Machine-learning estimates for possibly hypothetical materials

Mn2Co3IrGa2 [P-4m2] | ML-DFT (r2SCAN) | shear modulus 96 GPa
Sr2In [Pnma, #62] | ML-DFT (r2SCAN) | shear modulus 11.1 GPa
Ba8Bi3SbSe2 [P21/m] | ML-DFT (r2SCAN) | shear modulus 13.3 GPa
K3Ir6Ge5C [Imm2] | ML-DFT (r2SCAN) | shear modulus 39.1 GPa